Machine-learning estimates, not calculations

surrogate HSE06 run on diamond, nearest-neighbour configuration of the S_C substitutional defect and a single N interstitial finished: energy lowering upon pairing, S_C(+1) + N_i(0) → S_C–N_i(+1) = 3.43 eV
ML-HSE06 run on wurtzite GaN (P63mc), Fe on Ga's site next to Y on Ga's site finished: energy released by the reaction Fe_Ga(-1) + Y_Ga(0) → Fe_Ga–Y_Ga(-1) = 0.13 eV
estimated HSE06 run on zinc-blende SiGe, H_i-Mn_i pair, an ordered alloy finished: binding energy for E_F pinned at mid-gap = 1.28 eV
ML-predicted HSE06 run on monoclinic HfO2 (P21/c), Ag_Hf-Ca_Hf pair finished: stabilization energy of the pair in Ag_Hf(0) + Ca_Hf(0) → Ag_Hf–Ca_Hf(0) = 0.95 eV
ML-estimated HSE06 run on anatase (TiO2), Zn on Ti's site next to Zn on Ti's site finished: E_B (neutral) = 0.88 eV
surrogate HSE06 run on quartz (SiO2) (P3221), complex of the Mg_Si substitutional defect and the Nb-on-Si substitution at nearest-neighbour separation finished: binding energy of the neutral pair = 4.24 eV
surrogate HSE06 run on argutite (GeO2), nearest-neighbour configuration of a single Na interstitial and substitutional As on the Ge site finished: defect-pair binding energy for As_Ge(-1) + Na_i(+1) → As_Ge–Na_i(0) = 0.8 eV
ML-predicted HSE06 run on diamond cubic Si, one N atom in an interstitial position and an extra Si atom between lattice sites side by side finished: equilibrium binding energy at the valence band's top = 2.3 eV
surrogate HSE06 run on 4H-SiC, substitutional Sb on the Si sublattice paired with a C_i interstitial finished: binding energy (positive if they attract) (Sb_Si(+1) + C_i(0) → Sb_Si–C_i(+1)) = -0.22 eV
ML-estimated HSE06 run on hexagonal La2O3, complex of Mo at a La site and Zr substituting for La finished: defect-pair binding energy for Mo_La(-2) + Zr_La(+1) → Mo_La–Zr_La(-1) = 0.57 eV
estimated HSE06 run on β-Ga2O3, N on O's site next to interstitial Co finished: pair binding energy (N_O(-1) + Co_i(+2) → N_O–Co_i(+1)) = 1.33 eV
estimated HSE06 run on bixbyite In2O3, Ca on In's site next to Mn on In's site finished: binding energy (positive if they attract) (Ca_In(-1) + Mn_In(0) → Ca_In–Mn_In(-1)) = 0.13 eV
surrogate HSE06 run on HfZrO4 (Pc), complex of the W_Zr substitutional defect and substitutional Ta on the Hf site at nearest-neighbour separation, an ordered alloy finished: association energy for Ta_Hf(+1) + W_Zr(0) → Ta_Hf–W_Zr(+1) = 0.19 eV
estimated HSE06 run on α-Al2O3, arsenic in place of one oxygen atom next to the oxygen vacancy finished: energy released by the reaction As_O(-1) + v_O(-2) → As_O–v_O(-3) = 0.9 eV
estimated HSE06 run on ceria (CeO2), nearest-neighbor pair of a Ga_Ce substitution and Al at a Ce site finished: binding energy (positive if they attract) (Al_Ce(+1) + Ga_Ce(+1) → Al_Ce–Ga_Ce(+2)) = 1.13 eV
surrogate HSE06 run on monoclinic ZrO2, Fe atom at an interstitial site paired with a Ni_i interstitial finished: defect-pair binding energy for Fe_i(+3) + Ni_i(+2) → Fe_i–Ni_i(+5) = -0.97 eV